| Compound | Space group | Method | Predicted E_gap [eV] |
|---|---|---|---|
| SiSnGePtC₄ | P312 | ML-DD-r2SCANH with spin-orbit coupling | 1.26 |